Predictions of a model fitted to DFT for materials that may not exist (not simulated directly):

K₈CaHfTi₃Ni₃O₁₆ (space group P-1) | ML-r2SCAN+SOC | conduction spin splitting coefficient α: 0.000 eV Å